Neural-network predictions for possibly hypothetical materials (not first-principles results):

At the ML-r2SCAN meta-GGA level, La3AuN(001) surface (space group Cmcm, No. 63) shows an E_vac − EF of 2.5 eV.
At the ML-r2SCAN+rVV10 level, amorphous In0.56Sn0.38Hf0.06O1.72 (remark: a learned potential made the glass) shows a formation energy per atom of -1.9 eV atom⁻¹.